In0.75Al0.0625Ga0.1875P–Ge heterointerface, strained to Ge0.96875Sn0.03125 (001) by ML-HSE06 with spin–orbit coupling (remark: this method failed a lab check) → barrier height for holes going from In0.75Al0.0625Ga0.1875P to Ge -0.9 eV
AlAs1−xSbx (x = 0.75)–CdxMg1−xSe (x = 0.8125) heterointerface, strained to InAs (001) by ML-HSE06 with spin–orbit coupling (remark: this method failed a lab check) → barrier height for holes going from AlAs0.25Sb0.75 to Cd0.8125Mg0.1875Se 1.2 eV
AlxGa1−xSb (x = 0.4375)–AlAs1−xSbx (x = 0.5625) heterointerface, strained to InAs (001) by ML-HSE06 with spin–orbit coupling (remark: this method failed a lab check) → barrier height for holes going from Al0.4375Ga0.5625Sb to AlAs0.4375Sb0.5625 0.4 eV
In0.125Al0.5625Ga0.3125P–AlAs1−xSbx (x = 0.5625) heterointerface, strained to AlAs (001) by ML-HSE06 with spin–orbit coupling (remark: this method failed a lab check) → barrier height for holes going from In0.125Al0.5625Ga0.3125P to AlAs0.4375Sb0.5625 -0.9 eV
Si1−xGex (x = 0.5)–Si1−xGex (x = 0.9375) heterointerface, strained to Si (001) by ML-HSE06 with spin–orbit coupling (remark: this method failed a lab check) → barrier height for holes going from Si0.5Ge0.5 to Si0.0625Ge0.9375 -0.5 eV
ZnxCd1−xSe (x = 0.25)–Hg0.125Zn0.375Cd0.5Te heterointerface, strained to CdTe (001) by ML-HSE06 with spin–orbit coupling (remark: this method failed a lab check) → barrier height for holes going from Zn0.25Cd0.75Se to Hg0.125Zn0.375Cd0.5Te -0.5 eV
In0.125Al0.1875Ga0.6875Sb–InAs heterointerface, strained to InP (001) by ML-HSE06 with spin–orbit coupling (remark: this method failed a lab check) → barrier height for holes going from In0.125Al0.1875Ga0.6875Sb to InAs 0.7 eV
ZnxCd1−xSe (x = 0.4375)–Zn0.5Cd0.1875Mg0.3125Te heterointerface, strained to Zn0.625Cd0.375Se (001) by ML-HSE06 with spin–orbit coupling (remark: this method failed a lab check) → barrier height for holes going from Zn0.4375Cd0.5625Se to Zn0.5Cd0.1875Mg0.3125Te -0.9 eV
ZnxCd1−xSe (x = 0.0625)–HgxCd1−xSe (x = 0.4375) heterointerface, strained to ZnTe (001) by ML-HSE06 with spin–orbit coupling (remark: this method failed a lab check) → barrier height for holes going from Zn0.0625Cd0.9375Se to Hg0.4375Cd0.5625Se -0.2 eV
InxGa1−xP (x = 0.5)–AlxGa1−xAs (x = 0.75) heterointerface, strained to GaAs0.875P0.125 (001) by ML-HSE06 with spin–orbit coupling (remark: this method failed a lab check) → barrier height for holes going from In0.5Ga0.5P to Al0.75Ga0.25As -0.1 eV
In0.9375Al0.0625As0.6875P0.3125/GaSb on GaAs(001) by ML-HSE06 with spin–orbit coupling (remark: this method failed a lab check) → barrier height for holes going from In0.9375Al0.0625As0.6875P0.3125 to GaSb -1.0 eV
Hg0.25Zn0.625Mg0.125Se–GaAs heterointerface, strained to Ge (110) by ML-HSE06 with spin–orbit coupling (remark: this method failed a lab check) → barrier height for holes going from Hg0.25Zn0.625Mg0.125Se to GaAs -0.6 eV
In0.9375Ga0.0625Sb/InSb on In0.8125Al0.1875Sb(001) by ML-HSE06 with spin–orbit coupling (remark: this method failed a lab check) → barrier height for holes going from In0.9375Ga0.0625Sb to InSb 0.0 eV
AlP–Si1−xSnx (x = 0.03125) heterointerface, strained to Si (110) by ML-HSE06 with spin–orbit coupling (remark: this method failed a lab check) → barrier height for holes going from AlP to Si0.96875Sn0.03125 -0.9 eV
GaSb–In0.3125Al0.6875As0.5Sb0.5 heterointerface, strained to InP (001) by ML-HSE06 with spin–orbit coupling (remark: this method failed a lab check) → barrier height for holes going from GaSb to In0.3125Al0.6875As0.5Sb0.5 0.7 eV
InxGa1−xAs (x = 0.125)–InAs1−xPx (x = 0.4375) heterointerface, strained to GaAs (001) by ML-HSE06 with spin–orbit coupling (remark: this method failed a lab check) → barrier height for holes going from In0.125Ga0.875As to InAs0.5625P0.4375 -0.1 eV
Al0.5625Ga0.4375As0.875Sb0.125–MgS1−xSex (x = 0.75) heterointerface, strained to InP (001) by ML-HSE06 with spin–orbit coupling (remark: this method failed a lab check) → barrier height for holes going from Al0.5625Ga0.4375As0.875Sb0.125 to MgS0.25Se0.75 2.0 eV
In0.125Ga0.875As0.125Sb0.875–AlAs1−xSbx (x = 0.8125) heterointerface, strained to In0.125Ga0.875As (001) by ML-HSE06 with spin–orbit coupling (remark: this method failed a lab check) → barrier height for holes going from In0.125Ga0.875As0.125Sb0.875 to AlAs0.1875Sb0.8125 0.6 eV
InP–Si1−xGex (x = 0.6875) heterointerface, strained to In0.25Al0.75As (001) by ML-HSE06 with spin–orbit coupling (remark: this method failed a lab check) → barrier height for holes going from InP to Si0.3125Ge0.6875 -0.7 eV
In0.4375Ga0.5625As/Pd on InP(110) by ML-HSE06 with spin–orbit coupling (remark: this method failed a lab check) → barrier height for holes going from In0.4375Ga0.5625As to Pd 0.4 eV
Al0.75Ga0.25As/ZnS0.4375Se0.5625 on GaAs(110) by ML-HSE06 with spin–orbit coupling (remark: this method failed a lab check) → barrier height for holes going from Al0.75Ga0.25As to ZnS0.4375Se0.5625 0.8 eV
GaP1−xSbx (x = 0.8125)–InAs heterointerface, strained to InAs (110) by ML-HSE06 with spin–orbit coupling (remark: this method failed a lab check) → barrier height for holes going from GaP0.1875Sb0.8125 to InAs 0.5 eV
InxGa1−xAs (x = 0.0625)–Hg0.1875Mg0.8125S0.6875Se0.3125 heterointerface, strained to InP (001) by ML-HSE06 with spin–orbit coupling (remark: this method failed a lab check) → barrier height for holes going from In0.0625Ga0.9375As to Hg0.1875Mg0.8125S0.6875Se0.3125 1.7 eV
In0.125Al0.6875Ga0.1875As0.875P0.125–In0.625Al0.375As0.4375P0.5625 heterointerface, strained to GaAs (001) by ML-HSE06 with spin–orbit coupling (remark: this method failed a lab check) → barrier height for holes going from In0.125Al0.6875Ga0.1875As0.875P0.125 to In0.625Al0.375As0.4375P0.5625 -0.1 eV